ML-r2SCAN+rVV10 predicts that C8H7CoP3OS2 [P-1] has a splitting between the top valence band and the next same-spin band of 0.081 eV.
ML-r2SCAN+U predicts that SrVHTeO6 [P21/c] has a splitting between the top valence band and the next same-spin band of 0.001 eV.
ML-r2SCAN+rVV10 predicts that Rb4Ce3ScS8 [P-1] has a splitting between the top valence band and the next same-spin band of 0.003 eV.
ML-DFT (r2SCAN) gives MgCuO2 [Cmcm] a splitting between the top valence band and the next same-spin band of 0.094 eV.